Neural-network predictions for real and hypothetical materials (not calculations).

ScNiPtAl in F4̄3m | ML-r²SCAN | shear modulus: 50 GPa
CsY₅Ge₂Te₄ in P3̄m1 | ML-r²SCAN | B0: 41.5 GPa
KAlSb₄ in Pnma, paired Al-on-K and K-on-Al antisites, charge: 0 | ML-r²SCAN | site-exchange energy for two neighboring atoms: 2.18 eV
two-layer FeBi₂Se₄ slab | ML-r²SCAN+rVV10 (remark: this method failed a lab check) | work of adhesion: 0.303 J m-2